Machine-learning estimates, not calculations

With ML-predicted HSE06, we obtain for P on the Zr site complexed with a Ni interstitial (P_Zr–Ni_i) in monoclinic zirconia a binding energy (positive if they attract) (between neutral defects) of 1.3 eV.

With ML-HSE06, we obtain for a Cu interstitial complexed with a Si self-interstitial (Cu_i–Si_i) in silicon a binding energy (positive if they attract) (Cu_i(+1) + Si_i(0) → Cu_i–Si_i(+1)) of 0.86 eV.

With estimated HSE06, we obtain for Cu on the Si site complexed with Sn on the Si site (CuSi–SnSi) in zincblende silicon carbide a binding energy (positive if they attract) (between neutral defects) of -0.02 eV.

Calculations on Cd on the Hf site complexed with a Hf vacancy defect (CdHf–VHf) in orthorhombic hafnium oxide (space group Pca2_1, No. 29) with surrogate HSE06 yield a binding energy (positive if they attract) (Cd_Hf(-1) + v_Hf(0) → Cd_Hf–v_Hf(-1)) of 0.96 eV.